Estimated by a model fitted to DFT

- cubic Ra(110)/orthorhombic Ni3B(010) interface: ML-r²SCAN+rVV10 work of separation 2.36 J/m²
- tetragonal In(110)/tetragonal NbAs(001) interface: ML-r²SCAN+rVV10 work of separation 3.06 J/m²
- orthorhombic SrRuO3(010)/tetragonal Ta2Se(001) interface: ML-r²SCAN+rVV10 work of separation 0.81 J/m²
- orthorhombic Sr2Ge(001)/tetragonal Cu2ZnGeS4(001) interface: ML-r²SCAN+rVV10 work of separation 1.2 J/m²